Crystal, Symmetry, Theory, Universal anisotropy index A^U
Al2Ca4P4O17, "C2, No. 5", ML-DFT (r2SCAN), 0.52
Au4ZnGa, P4/mmm, ML-r2SCAN+rVV10, 5.3